Estimated by a model fitted to DFT

Compound & Space group & System & Functional & Binding energy of the complex (> 0 is attractive) for Ba_Ga′ + Ba_Ga^{×} → (Ba_Ga–Ba_Ga)′ [eV] \\
\hline
beta-Ga2O3 & C2/m & Ba on Ga's site next to Ba on Ga's site & estimated HSE06 & 0.68 \\